| Formula | Functional | Remark | Result |
|---|---|---|---|
| tetragonal Tb₂O₂Te(101) on monoclinic HgCdO₂(100) | ML-r²SCAN+rVV10 with HSE06 band edges | 4f levels left out | E_c(Tb₂O₂Te) - E_c(HgCdO₂) 1.63 eV |
| tetragonal YPO₄(100) on cubic C(110), fit 3 | ML-r²SCAN+rVV10 with HSE06 band edges | - | E_c(YPO₄) - E_c(C) 0.04 eV |
| cubic ZnSe(111)A on rhombohedral RbLaO₂(101̄4) | ML-r²SCAN+rVV10 with HSE06 band edges | - | E_c(ZnSe) - E_c(RbLaO₂) -1.25 eV |
| cubic Li₂S(110) on rock-salt MgO(100) | ML-r²SCAN+rVV10 with HSE06 band edges | - | E_c(Li₂S) - E_c(MgO) -1.40 eV |
| tetragonal BaTiO₃(100) on tetragonal ZnGeAs₂(101) | ML-r²SCAN+rVV10 with HSE06 band edges | - | E_c(BaTiO₃) - E_c(ZnGeAs₂) -0.16 eV |
| P42/mnm ZnF2(100) on R-3c LaAlO3(01-12) | ML-r²SCAN+rVV10 with HSE06 band edges | - | E_c(ZnF₂) - E_c(LaAlO₃) -1.69 eV |
| Fdd2 Ag2O3(010) on R-3m B6As(10-11) | ML-r²SCAN+rVV10 with HSE06 band edges | - | E_c(Ag₂O₃) - E_c(B₆As) -1.68 eV |
| orthorhombic SrCO₃(001) on orthorhombic ScAlN₂(010) [wurtzite (10-10)] | ML-r²SCAN+rVV10 with HSE06 band edges | - | E_c(SrCO₃) - E_c(ScAlN₂) -0.85 eV |
| tetragonal CdGeAs₂(110) on tetragonal ZnSiAs₂(110) | ML-r²SCAN+rVV10 with HSE06 band edges | - | E_c(CdGeAs₂) - E_c(ZnSiAs₂) -1.13 eV |
| Pnma NdScO3(100) on P63/mmc SrCuAs(10-12) | ML-r²SCAN+rVV10 with HSE06 band edges | 4f levels left out | E_c(NdScO₃) - E_c(SrCuAs) 1.52 eV |
| cubic MgAl₂O₄(110) on trigonal SiO₂(011̄1), fit 2 | ML-r²SCAN+rVV10 with HSE06 band edges | - | E_c(MgAl₂O₄) - E_c(SiO₂) 0.29 eV |
| P42/mnm MgF2(110) on Fm-3m Na2O(110), fit 2 | ML-r²SCAN+rVV10 with HSE06 band edges | - | E_c(MgF₂) - E_c(Na₂O) 1.55 eV |
| rhombohedral NaRhO₂(0001) on orthorhombic Ag₃PS₄(110) | ML-r²SCAN+rVV10 with HSE06 band edges | - | E_c(NaRhO₂) - E_c(Ag₃PS₄) 1.55 eV |
| cubic SrF₂(110) on thortveitite-type In₂Si₂O₇(110) | ML-r²SCAN+rVV10 with HSE06 band edges | - | E_c(SrF₂) - E_c(In₂Si₂O₇) 2.43 eV |
| cubic RbCaF₃(100) on cubic In₂O₃(110) | ML-r²SCAN+rVV10 with HSE06 band edges | - | E_c(RbCaF₃) - E_c(In₂O₃) 3.44 eV |
| Pm-3m KZnF3(100) on I4mm Pb2ZrTiO6(110) [perovskite (100)] | ML-r²SCAN+rVV10 with HSE06 band edges | - | E_c(KZnF₃) - E_c(Pb₂ZrTiO₆) 0.40 eV |